Estimates, from a fitted model

Columns: ML-estimated E_g [electronvolts]; ML-estimated melting point [K]; ML-estimated highest zone-centre phonon frequency [cm⁻¹]; ML-estimated isotropic shear modulus [GPa]; ML-estimated bulk modulus [gigapascals]
Zr0.2Hf0.8SSe, 1.3 1604 318 25.0 37.5
Li3Ag3Pd2O7, 1.5 1083 613 30.0 83
In8Se9.16Te5.84, 1.3 1001 221 13.0 26.3
Eu0.01Zn0.99S, 3.7 1903 311 31.8 76
BiOsO, 0.38 1523 488 78 163
EuTe0.9S0.1, 1.9 1859 145 23.9 41.4
In2SiAg2S6, 2.4 1173 534 17.9 39.9
K2Nb4S4O19, 3.5 1084 1120 25.3 33.1
K2RbYI6, 3.7 865 175 5.4 10.8
La1.51Bi0.49S3, 1.6 1702 317 32.7 65
Pb0.92Cd0.08I2, 2.4 661 118 7.2 15.3
Cu0.54Co2.46O4, 1.0 1531 675 60 192
Cu2MgGeS2.4Se1.6, 2.1 1183 390 25.9 73
Rb2CuCl3.8F0.2, 2.0 672 351 7.5 18.7
NdCuTe0.99S0.01O, 2.3 1704 416 31.8 76
Sr6Tb2Sn3Te6S9, 1.6 1357 339 19.9 40.7
SrCeCuS3, 1.9 1589 305 30.3 58
Ti0.51Ga0.49O2, 3.5 1643 850 74 181
Ba2CaGeS2O3, 3.8 1645 723 32.9 61
BaLi2GeTe4 (I-42m), 1.2 1082 333 12.2 26.0
Rb9Bi13S21.6Se2.4, 1.2 1036 287 17.1 30.3
CaHo2Te4, 1.5 1713 179 20.6 41.6
Cd0.03In0.8Te0.2As0.97, 0.69 1027 230 24.8 52
I0.9Cl0.1, 1.3 349 257 4.80 7.9